# Properties predicted by machine learning for real and hypothetical materials

## YRh2Ge2 [P4/nmm, no. 129]
ML-r²SCAN results
bare plasma frequency ωpl: 4.1 eV

## La2Y3Mg2 [Cmmm, no. 65]
ML-r²SCAN results
bare plasma frequency ωpl: 2.4 eV